{"formula": "Ni15Al4Ge", "sg": "P4/mmm", "xc": "ML-DFT-r2SCAN", "estimated band-gap energy [eV]": 0.00}
{"formula": "In0.75Ga0.25As0.1875P0.8125/InP heterojunction (substrate: GaAs(001))", "xc": "ML-HSE06 with spin–orbit coupling", "remark": "this method failed a lab check", "conduction band offset (InP relative to In0.75Ga0.25As0.1875P0.8125) [eV]": -0.01}
{"formula": "crystalline IrNi/ZrO2 stack, with 2 O/nm² at the interface", "xc": "ML-DFT-r2SCAN", "remark": "a learned potential made the glass", "ideal work of separation with unrelaxed surfaces [J m⁻²]": 1.95}
{"formula": "YWN3", "sg": "Pm", "xc": "ML-DFT-r2SCAN", "remark": "without LO-TO splitting", "highest phonon wavenumber at q = 0 (without LO–TO splitting) [cm-1]": 952}
{"formula": "Bi(0001) on YTaO4(010) (M′-fergusonite structure)", "xc": "ML-r2SCAN+rVV10 with HSE06 band edges", "electron injection barrier [eV]": 1.34}
{"formula": "Sr6LaY2Ta3N12", "sg": "R32", "case": "(01-12) face", "xc": "ML-DFT-r2SCAN", "γ_surf [J m⁻²]": 1.06}
{"formula": "KCu2NbSe4", "sg": "Ama2", "case": "N_Se defect", "xc": "ML-r2SCAN+rVV10 with HSE06 band edges", "remark": "further charges may be stable", "E(0/1-) - E_VBM [eV]": 0.68}
{"formula": "MgIrF6", "sg": "R-3", "xc": "ML-r2SCAN+U and HSE06", "electronic contribution to the dielectric constant": 2.40}
{"formula": "a-B0.69Si0.31OxNy (N/(N+O) = 0.2)", "xc": "ML-r2SCAN+rVV10", "remark": "a learned potential made the glass", "mass density ρ_m [g/cc]": 2.05}
{"formula": "double perovskite Cs2NaHoCl6", "xc": "ML-r2SCAN+rVV10", "remark": "4f levels left out", "estimated band-gap energy [eV]": 5.85}
{"formula": "VNiPd2As2", "sg": "Pmc2_1", "xc": "ML-DFT-r2SCAN", "estimated band-gap energy [eV]": 0.00}
{"formula": "amorphous Ni41Ti41Mo18", "xc": "ML-DFT-r2SCAN", "remark": "a learned potential made the glass", "energy of formation [eV/atom]": -0.13}
{"formula": "Y2C2S7", "sg": "C2/m", "case": "neutral S vacancy, S-rich", "xc": "ML-DFT-HSE06", "defect formation energy [eV]": 1.77}
{"formula": "Cs4Ga2Se5", "sg": "P-1", "xc": "ML-DD-r2SCANH", "estimated band-gap energy [eV]": 4.18}
{"formula": "CuPd(110)/SrSnO3(001) (orthorhombic perovskite structure) interface", "xc": "ML-r2SCAN+rVV10 with HSE06 band edges", "electron injection barrier [eV]": 0.66}
{"formula": "Ca2MnTe3", "sg": "Cmcm", "xc": "ML-r2SCAN+rVV10", "modulus of elasticity in shear [GPa]": 15.1}